ZrAsSbO6 in P4_2nm, #102 was studied in ML-r2SCAN+U and HSE06, where its total IR intensity equals 11937 km/mol.
La4ZnOS6 in P63mc was studied in ML-r2SCAN and PBEsol+U, where its total IR intensity equals 7323 km/mol.
BiMgS(PS4) in P21/c was studied in ML-DFT (r2SCAN), where its total IR intensity equals 3653 km/mol.
Within ML-DFT (r2SCAN), Cu2GeO4 in Fd-3m, #227 is found to have a total IR intensity of 3902 km/mol.
Within ML-DFT (r2SCAN), Gd2ZrO5 in P2_1/c, #14 is found to have a total IR intensity of 8562 km/mol.
Within ML-r2SCAN and HSE06, Li2Mn2S3 in C2/c, #15 is found to have a total IR intensity of 2331 km/mol.
BiScSe3 in P2_1/m, #11 was studied in ML-r2SCAN+rVV10 and r2SCAN, where its total IR intensity equals 2599 km/mol.
Ca2InNbO6 in R3, #146 was studied in ML-DFT (r2SCAN), where its total IR intensity equals 11152 km/mol.
Within ML-DFT (r2SCAN), Be4Te3Se in P-4m2, #115 is found to have a total IR intensity of 3237 km/mol.
NbVO5 in P2_1/c, #14 was studied in ML-DFT (r2SCAN), where its total IR intensity equals 18400 km/mol.
CaMgHf2O6 in R3, #146 was studied in ML-DFT (r2SCAN), where its total IR intensity equals 8603 km/mol.
Al2CuB4O10 in P21/c was studied in ML-r2SCAN and HSE06, where its total IR intensity equals 16099 km/mol.
Within ML-r2SCAN+U and HSE06, BaMnNb2O8 in P2_1/c, #14 is found to have a total IR intensity of 15498 km/mol.
Within ML-r2SCAN+U and HSE06, CaB2O4 in C2/c, #15 is found to have a total IR intensity of 5920 km/mol.
Hf2MoW3O16 in P-3m1 was studied in ML-r2SCAN+rVV10 and r2SCAN, where its total IR intensity equals 25534 km/mol.
Ho(SeO3)Cl in Pnma, #62 was studied in ML-DFT (r2SCAN), where its total IR intensity equals 3479 km/mol.
Within ML-r2SCAN+U and HSE06, Ca2TaVO6 in P-1 is found to have a total IR intensity of 13391 km/mol.
PrZrSn5NO11 in P21/c was studied in ML-DFT (r2SCAN), where its total IR intensity equals 18093 km/mol.
Within ML-r2SCAN+U and HSE06, BiCrO4F in C2/m, #12 is found to have a total IR intensity of 7148 km/mol.
Within ML-DFT (r2SCAN), K16Zn21Cl2O32 in C2/c, #15 is found to have a total IR intensity of 14783 km/mol.
Within ML-r2SCAN+U+rVV10 and HSE06, Rb3V2Cl9 in P6_3/mmc, #194 is found to have a total IR intensity of 1951 km/mol.
Mg2ZnSeS2 in Cmc2_1, #36 was studied in ML-DFT (r2SCAN), where its total IR intensity equals 1955 km/mol.
Within ML-DFT (r2SCAN), BaBe2Pd2O7 in Pmn2_1, #31 is found to have a total IR intensity of 8913 km/mol.
Within ML-DFT (r2SCAN), Sr3Mn2Ag2Se4 in P-3m1, #164 is found to have a total IR intensity of 1890 km/mol.
Within ML-PBEsol+U, Ca2SrO3 in P31m, #157 is found to have a total IR intensity of 3878 km/mol.
Within ML-DFT (r2SCAN), Ba(NH2)2 in I4_1/amd, #141 is found to have a total IR intensity of 2003 km/mol.
Ca2B2O5 in P21/c was studied in ML-DFT (r2SCAN), where its total IR intensity equals 7005 km/mol.
Ca4MgTi4CdO14 in Immm was studied in ML-DFT (r2SCAN), where its total IR intensity equals 37088 km/mol.
Ca2SrAs2 in I-43m was studied in ML-r2SCAN+rVV10 and r2SCAN, where its total IR intensity equals 1388 km/mol.
Within ML-r2SCAN and HSE06, Ba2BeO2F2 in I4/mmm, #139 is found to have a total IR intensity of 3702 km/mol.
WV2S2Se4 in P3m1 was studied in ML-r2SCAN+rVV10 and r2SCAN, where its total IR intensity equals 168 km/mol.
TbVO4 in I41/amd was studied in ML-DFT (r2SCAN), where its total IR intensity equals 5510 km/mol.